Ga2Te2Se (I41md, #109) was studied in ML-r2SCAN+rVV10, where its heat of formation equals -0.47 eV per atom.
Within ML-RPBE, GaHo3 (010) (Cmcm, #63) is found to have an adsorption energy of CH3 calculated with the RPBE functional of 0.09 eV.
Within ML-r2SCAN+rVV10, rhombohedral LiCoO2(0001) covered by cubic ErMg(100) (remark: this method failed a lab check) is found to have an interface separation energy of 2.57 J m-2.
amorphous 39.7P2O5-41.3ZnO-19Ga2O3 (mol%) was studied in ML-r2SCAN (remark: a learned potential made the glass), where its ε(0) equals 6.80.